triclinic Ta3Cu2PPt2S16 [P-1] | ML-r2SCAN shifted to the HSE06 gap | estimated blueshift of the absorption onset from the bandgap: 0.113 eV
rhombohedral EuCa2As2O8 [R-3m] | ML-r2SCAN shifted to the HSE06 gap | estimated blueshift of the absorption onset from the bandgap: 0.581 eV